# Estimates from a network trained on simulations for real and hypothetical materials (not simulated directly)

formula, theory, remark, Young's modulus (Y) [GPa]
non-crystalline Fe61P22Mo10B7, ML-r2SCAN meta-GGA, a learned potential made the glass; the modulus is about 15% above a fully relaxed glass's, 154
"Na2O–SiO2–GeO2–Al2O3 glass (30.6 mol% Na2O, 53.1 mol% SiO2, 10.9 mol% GeO2, 5.4 mol% Al2O3)", ML-r²SCAN+rVV10, a learned potential made the glass, 52.9
"ZnO–WO3–P2O5 glass (59.8 mol% ZnO, 31.5 mol% WO3, 8.7 mol% P2O5)", ML-r²SCAN+rVV10, a learned potential made the glass, 55
Te78Se20As2 glass, ML-r²SCAN+rVV10, a learned potential made the glass, 18.0
non-crystalline Co77Ti23, ML-r2SCAN meta-GGA, a learned potential made the glass; the modulus is about 15% above a fully relaxed glass's, 150
Si0.62Mg0.18Al0.12Sr0.08O0.79N0.59 glass, ML-r²SCAN+rVV10, a learned potential made the glass, 137
amorphous C49O51 at 2.086 g/cm³, ML-r²SCAN+rVV10, a learned potential made the glass, 73
Zr0.69Ti0.31O1.04N0.64 glass, ML-r²SCAN+rVV10, a learned potential made the glass, 152